Task: estimate the ML-r²SCAN+rVV10 with HSE06 band edges result for Sb(0001) on TiO2(100) (rutile structure).
Answer: electron Schottky barrier 0.34 eV

Q: What does ML-r²SCAN+rVV10 with HSE06 band edges give for the interface between lithium (110) and yttrium disilicate (111) (thortveitite type)?
A: The electron Schottky barrier is 1.21 eV.